Surrogate-model predictions

Formula	Theory	Remark	Result
Ir(111) on ZrSi(111) (FeB structure)	ML-r²SCAN+rVV10	this method has passed no lab check, and failed one on pairs that react	reversible work per unit area to separate the interface into two free surfaces 4.26 J/m2
P6/mmm YCu5(0001)/R-3m LiPb(11-20) stack	ML-r²SCAN+rVV10	-	work per unit area to separate the interface into two free surfaces 1.83 J/m2
Fddd TiGe2(010)/C2/m In2Ge2O7(010) stack	ML-r²SCAN+rVV10	this method failed a lab check: work of separation	work per unit area to separate the interface into two free surfaces 1.54 J/m2
Aem2 Bi2TeO5(100)/I-42m Ag2ZnSnS4(001) stack	ML-r²SCAN+rVV10	-	work per unit area to separate the interface into two free surfaces 0.46 J/m2
Fm-3m HfN(100) on Pmn21 Cu2HgSiSe4(010)	ML-r²SCAN+rVV10	this method failed a lab check: work of separation	work per unit area to separate the interface into two free surfaces 1.27 J/m2
C2/m Nb6C5(11-1)/C2/m Zn2V2O7(110) stack	ML-r²SCAN+rVV10	this method failed a lab check: work of separation	work per unit area to separate the interface into two free surfaces 2.41 J/m2
Pm-3m HoHg(110)/R-3c Al2O3(01-12) stack	ML-r²SCAN+rVV10	this method failed a lab check: work of separation	work per unit area to separate the interface into two free surfaces 1.68 J/m2
P63/mmc Re(0001) on P42/mnm IrO2(110)	ML-r²SCAN+rVV10	-	work per unit area to separate the interface into two free surfaces 3.26 J/m2
R-3m PdCoO2(01-12)/Pm-3m HfRu(100) stack	ML-r²SCAN+rVV10	-	work per unit area to separate the interface into two free surfaces 4.52 J/m2
Cmc21 Ag2GeS3(110)/C2/m HgCdO2(100) stack	ML-r²SCAN+rVV10	-	work per unit area to separate the interface into two free surfaces 0.8 J/m2
Fm-3m ScB12(110) on P213 RuSi(110)	ML-r²SCAN+rVV10	this method failed a lab check: work of separation	work per unit area to separate the interface into two free surfaces 3.37 J/m2
Ba(110)/SrMoO4(001) (scheelite type)	ML-r²SCAN+rVV10	this method failed a lab check: a work of adhesion's change between two substrates	reversible work per unit area to separate the interface into two free surfaces 0.76 J/m2